{"compound": "YSr₃Ag₂S₆", "space_group": "#12", "method": "ML-HSE", "predicted band gap [eV]": 0.00}
{"compound": "FeAgSiO₄", "space_group": "#82", "method": "ML-HSE", "predicted band gap [eV]": 3.38}
{"compound": "AlHgSbS", "space_group": "#29", "method": "ML-DD-RSH-CAM with spin-orbit coupling", "predicted band gap [eV]": 1.24}
{"compound": "PdNiBi₄PbBaSi₁₂O₃₆", "space_group": "#143", "method": "ML-G0W0 with spin-orbit coupling", "predicted band gap [eV]": 2.94}
{"compound": "TaHf₂BaO₇", "space_group": "#70", "method": "ML-GW (G0W0 from r²SCAN)", "predicted band gap [eV]": 1.20}
{"compound": "OsLuSr₂O₆", "space_group": "#14", "method": "ML-G0W0 with spin-orbit coupling", "predicted band gap [eV]": 2.10}
{"compound": "ordered MgSe₀.₂S₀.₈", "space_group": "#119", "method": "ML-DD-r²SCANH with spin-orbit coupling", "predicted band gap [eV]": 5.11}
{"compound": "AlLaRb₄Cl₁₀", "space_group": "#38", "method": "ML-HSE", "predicted band gap [eV]": 5.67}
{"compound": "MnCr₂Na₂O₆", "space_group": "#12", "method": "ML-HSE", "predicted band gap [eV]": 3.41}
{"compound": "SrGeSi₃O₉", "space_group": "#2", "method": "ML-HSE", "predicted band gap [eV]": 6.32}
{"compound": "NaGeBO₄", "space_group": "#82", "method": "ML-HSE", "predicted band gap [eV]": 6.54}
{"compound": "ordered Li₀.₅Rb₀.₅CeS₂", "space_group": "#63", "method": "ML-HSE", "predicted band gap [eV]": 2.39}
{"compound": "Sr3SnI2", "space_group": "C2/c", "method": "ML-HSE", "predicted band gap [eV]": 0.72}
{"compound": "MgCdGeO₄", "space_group": "#62", "method": "ML-HSE", "predicted band gap [eV]": 3.98}
{"compound": "SeO₇", "space_group": "#2", "method": "ML-HSE", "predicted band gap [eV]": 4.08}
{"compound": "Ti₈Hf₉NaO₂₅", "space_group": "#99", "method": "ML-HSE", "predicted band gap [eV]": 0.50}